Surrogate-model predictions

[estimated HSE06] HfZrO4 in Pc, Mn at an interstitial site as a nearest neighbour of a single H interstitial, an ordered alloy (remark: shallow levels aren't counted): transition level above valence band (+2/+1) = 3.44 eV
[ML-HSE06] SiO2, Br(i) with charge +3, α-quartz: migration barrier = 0.8 eV
[ML-HSE06] α-quartz GeO2, single C interstitial as a nearest neighbour of Cu substituting for Ge: binding energy for all-neutral constituents = 6.64 eV
[ML-estimated HSE06] monoclinic ZrO2, Ag_Zr-In_Zr pair (remark: shallow levels aren't counted): thermodynamic charge transition level (-3/-4) from the valence band = 2.18 eV
[ML-predicted HSE06] m-HfO2, Cd_Hf-V_O pair: reaction energy gain for Cd_Hf(0) + v_O(+2) → Cd_Hf–v_O(+2) = 1.06 eV
[ML-predicted HSE06] diamond cubic Si in Fd-3m, Si_i interstitial beside a nitrogen interstitial: binding energy at E_F = the conduction band's bottom = 2.75 eV
[surrogate r2SCAN] ZnSe, Sc_Zn–V_Zn pair [-1], zinc-blende: rate-limiting migration barrier = 1.44 eV
[estimated HSE06] BN in F-43m, 0 state of interstitially diffusing Pd, zinc-blende: diffusion barrier = 1.04 eV